{"compound": "Ca₂Ru₃O₈", "space_group": "C2/m", "method": "ML-r²SCAN", "hole mass [m_e]": 5.7}
{"compound": "MgHfZrN₃", "space_group": "C2/m", "system": "vacancy-mediated nitrogen self-diffusion, path: the easiest", "method": "ML-r2SCAN on a learned potential's paths", "migration barrier [eV]": 3.04}
{"compound": "Cs₆ErNb₄FeO₁₆", "space_group": "P2₁/m", "method": "ML-HSE", "remark": "4f levels left out", "estimated band gap [eV]": 4.26}
{"compound": "PtSnN", "space_group": "Pca21", "system": "(100) surface", "method": "an ML model of the study of adsorption in HSE06+D4 (starting from r2SCAN+rVV10's structures)", "adsorption energy of S by HSE06+D4 [eV]": -0.56}
{"compound": "Na₄CaOs₃O₁₂", "space_group": "P3", "system": "pair of Na_Ca and Ca_Na antisite defects, charge: 0", "method": "ML-r²SCAN", "energy to exchange two nearby atoms [eV]": 0.21}
{"compound": "Y₂CaSe₄", "space_group": "Fd3̄m", "system": "native yttrium interstitial (Yᵢ)", "method": "ML-r2SCAN+rVV10 with HSE06 band edges", "remark": "further charges may be stable", "transition level above valence band (+1/0) [eV]": 2.61}
{"compound": "amorphous Fe56Ti34Mo10", "method": "ML-r²SCAN", "remark": "a learned potential made the glass; the modulus is about 15% above a fully relaxed glass's", "Young's modulus [GPa]": 120}
{"compound": "ZrLaNi", "space_group": "Imma", "method": "ML-r²SCAN", "shear modulus [GPa]": 22.9}
{"compound": "solid solution of nitrogen in tantalum at a temperature of 750 K", "method": "ML-r²SCAN", "free energy of segregation to grain boundaries [eV]": -1.25}
{"compound": "Cu(001) on ScN(001) (rock salt structure)", "method": "ML-r2SCAN+rVV10", "remark": "this method failed a lab check", "work of separation [J/m²]": 1.58}
{"compound": "monoclinic PbTi₃O₇(100)/orthorhombic Sr₃As₄(010)", "method": "ML-r2SCAN+rVV10 with HSE06 band edges", "valence offset (film less substrate) [eV]": -2.30}
{"compound": "molybdenum monocarbide", "space_group": "F4̄3m", "system": "(110) facet", "method": "ML-r²SCAN", "surface energy [J/m2]": 1.87}